Estimates, from a fitted model

The tabulated ML-estimated lattice parameter of Ag21 Sn25 [R-3c, no. 167] is 0.3587 nm.